Surrogate-model predictions

formula & theory & remark & result \\
\hline
Pm-3m RuAl(100) on Cmcm LaRh(010) & surrogate r2SCAN+rVV10 & - & ideal work of separation (W_sep) 3.21 J/m2 \\
Imma NiFe₂O₄(100) [spinel (110)] on top of F4̄3m BeS(110) & surrogate r2SCAN+rVV10 & - & ideal work of separation (W_sep) 1.54 J/m2 \\
Im3̄m Mo(110) on top of Pbcn FeAl₃Si₂(100) & surrogate r2SCAN+rVV10 & - & ideal work of separation (W_sep) 3.81 J/m2 \\
I4/mmm NbGa₃(112) on top of Pna2₁ ZnSiN₂(010) & surrogate r2SCAN+rVV10 & this method failed a lab check: work of separation & ideal work of separation (W_sep) 2.04 J/m2 \\
Fm3̄m BaS(100) on top of F4̄3m HfPdSn(100) & surrogate r2SCAN+rVV10 & - & ideal work of separation (W_sep) 1.4 J/m2 \\
Pm3̄m LaPb₃(111) on top of R3̄m Ba₃Nb₂O₈(0001) & surrogate r2SCAN+rVV10 & this method failed a lab check: work of separation & ideal work of separation (W_sep) 0.54 J/m2 \\
Al(001) on SnO2(110) (rutile structure) & surrogate r2SCAN+rVV10 & this method failed a lab check: a work of adhesion's change between two substrates & separation work 2.02 J/m2 \\
I4/mmm Sr₄P₂O(101) on top of R3̄c Ga₂O₃(101̄1) & surrogate r2SCAN+rVV10 & - & ideal work of separation (W_sep) 1.76 J/m2 \\
Pmmn Ag₃Sn(100) on top of Pm3̄m PrHg(110) & surrogate r2SCAN+rVV10 & - & ideal work of separation (W_sep) 1.79 J/m2 \\
Pm3̄m RuAl(110) on top of P6₃/mmc Co(0001) & surrogate r2SCAN+rVV10 & - & ideal work of separation (W_sep) 4.13 J/m2 \\
Cmme Pb2OClF(001) on P42/mnm TiO2(110) & surrogate r2SCAN+rVV10 & - & ideal work of separation (W_sep) 0.77 J/m2 \\
I4/mmm NbGa₃(101) on top of Pnma CaSc₂O₄(100) & surrogate r2SCAN+rVV10 & this method failed a lab check: work of separation & ideal work of separation (W_sep) 0.91 J/m2 \\
Cmce CoGe₂(110) on top of Pnma Sb₂Se₃(100) & surrogate r2SCAN+rVV10 & this method failed a lab check: work of separation & ideal work of separation (W_sep) 1.01 J/m2 \\
Ba(110)/SnO2-terminated BaSnO₃(001) (cubic perovskite structure) & surrogate r2SCAN+rVV10 & this method failed a lab check: a work of adhesion's change between two substrates & separation work 2.88 J/m2 \\
I4/m Hf₅Te₄(110) on top of R3̄ ZnSnF₆(011̄2) & surrogate r2SCAN+rVV10 & this method failed a lab check: work of separation & ideal work of separation (W_sep) 0.78 J/m2 \\
C2/c SrSiO3(11-1) on Immm K2PtS2(001) & surrogate r2SCAN+rVV10 & - & ideal work of separation (W_sep) 0.32 J/m2 \\
Ag(111)/Mo-terminated SrMoO₃(001) (cubic perovskite structure) & surrogate r2SCAN+rVV10 & this method has passed no lab check, and failed one on pairs that react & separation work 1.33 J/m2 \\
P6₃/mmc La(0001) on top of P6₃/mmc LaSeF(101̄2) & surrogate r2SCAN+rVV10 & this method failed a lab check: work of separation & ideal work of separation (W_sep) 1.41 J/m2 \\
Pnma MoGe₂(100) on top of R3̄m RbTmO₂(101̄1) & surrogate r2SCAN+rVV10 & this method failed a lab check: work of separation & ideal work of separation (W_sep) 0.72 J/m2 \\
I-42d CuBS2(101) on Fm-3m K2SnCl6(100) & surrogate r2SCAN+rVV10 & - & ideal work of separation (W_sep) 0.35 J/m2 \\
I4₁/amd TiO₂(101) on top of P3̄m1 La₂O₃(0001) & surrogate r2SCAN+rVV10 & - & ideal work of separation (W_sep) 1.66 J/m2 \\
Im3̄m Mo(100) on top of Pm3̄m Pd₃Sn(110) & surrogate r2SCAN+rVV10 & - & ideal work of separation (W_sep) 4.23 J/m2 \\
Pm3̄m LaSn₃(110) on top of Pm3̄m ScPd₃(111) & surrogate r2SCAN+rVV10 & - & ideal work of separation (W_sep) 2.39 J/m2 \\
Cmcm YSi(001) on top of I4/m Ta₄N₅(100) & surrogate r2SCAN+rVV10 & - & ideal work of separation (W_sep) 2.16 J/m2 \\
I4₁/a ZrGeO₄(001) on top of Pca2₁ ZrO₂(100) & surrogate r2SCAN+rVV10 & - & ideal work of separation (W_sep) 2.26 J/m2 \\
Pmc2₁ InGaN₂(010) [wurtzite (10-10)] on top of P4̄m2 AlGaAs₂(112) [zincblende (110)] & surrogate r2SCAN+rVV10 & - & ideal work of separation (W_sep) 2.22 J/m2 \\
P6/mmm HfB₂(101̄1) on top of Pm3̄m RbCaF₃(100) & surrogate r2SCAN+rVV10 & this method failed a lab check: work of separation & ideal work of separation (W_sep) 1.32 J/m2 \\
I4/m Ga₂Te₅(100) on top of F4̄3m GaAs(111)A & surrogate r2SCAN+rVV10 & - & ideal work of separation (W_sep) 0.73 J/m2 \\
P4/nmm LaOCl(001) on top of C2/c V₂Se₉(110) & surrogate r2SCAN+rVV10 & - & ideal work of separation (W_sep) 0.21 J/m2 \\
Fm-3m CoSi2(111) on Pnma TiSi(001) & surrogate r2SCAN+rVV10 & - & ideal work of separation (W_sep) 3.54 J/m2 \\
Pm3̄m SrTl(111) on top of Pm3̄m ThTe(110) & surrogate r2SCAN+rVV10 & - & ideal work of separation (W_sep) 1.24 J/m2 \\
I4/mmm NbGa₃(001) on top of Pnma Sr₂Si(001) & surrogate r2SCAN+rVV10 & this method failed a lab check: work of separation & ideal work of separation (W_sep) 1.5 J/m2 \\